Estimates, from a fitted model

Columns: ML-estimated band gap energy [eV]; ML-estimated shear modulus [GPa]; ML-estimated modulus of compression [GPa]
Cd0.95Zn0.05O (cadmium zinc oxide) | 2.6, 47, 147
Pr2Se1.44O1.56 | 2.5, 41, 90
Ba0.98Ca0.02Sr2As2 (barium calcium strontium arsenide) | 1.6, 19, 31.8
Ga4GeS7 | 3.2, 22, 39.5
MnTl4I6 (manganese thallium iodide) | 2.7, 7.6, 17.0
Mn4.9Fe2.1BiO12 (manganese iron bismuth oxide) | 1.4, 65, 163
Sb4Se7Sn | 0.74, 20, 40.4
CsErBe2Te4 (cesium erbium beryllium telluride) | 2.0, 15, 26.7
KNdSe2O8 | 4.8, 26, 54
Ca4Te4P2O19 | 4.4, 35, 79
Sc0.1Y1.9WN4 (scandium yttrium tungsten nitride) | 2.1, 60, 145
Al2Se2.94S0.06 | 3.1, 21, 40.4
SiSb0.94Bi0.06Te3 | 0.53, 14, 31.4
K2Te0.95Br0.05I6 | 1.4, 6.1, 14.1
CsNaBr2 (cesium sodium bromide) | 6.6, 8, 15.9
Rb2ZrAg2S4 (rubidium zirconium silver sulfide) | 2.7, 15, 26.9